Machine-learning estimates, not calculations

[ML-predicted r2SCAN+rVV10] P4/mmm NbRu(110) on top of P63/mmc Zr2InN(0001): work of separation = 4.47 J m⁻²